Machine-learning estimates for possibly hypothetical materials (not simulated directly)

ML-r²SCAN with HSE06's shift predicts that amorphous Hf/La-doped Nb2O5 (13 cation % Hf and 9 cation % La) (remark: a learned potential made the glass; this method failed a lab check) has a predicted optical band gap E_g from the Tauc plot of 4.2 eV. ML-r²SCAN with HSE06's shift gives amorphous Ge50In17Se33 (remark: a learned potential made the glass; this method failed a lab check) a predicted optical band gap E_g from the Tauc plot of 0.4 eV.